monolayer BiOCl in contact with Ti2CCl2 | ML-r2SCAN+rVV10 with HSE06 band edges (remark: this method failed a lab check) | electron barrier: 0.04 eV
melt-quenched amorphous Ge0.43Se0.42Ga0.09Si0.06 | ML-r2SCAN+D3 (remark: a learned potential made the glass) | predicted gap without tail states: 1.42 eV
Cs4NbSbS3 (R3m, #160), niobium hopping between interstitial positions, ion charge: 1, path: the easiest | ML-HSE06 on a learned potential's paths | migration barrier: 0.94 eV
Ba2Ta2O7 (Cmcm, #63), T = 300 K | ML-DFT (r2SCAN) | isotopically pure lattice thermal conductivity: 3.4 W/(m K)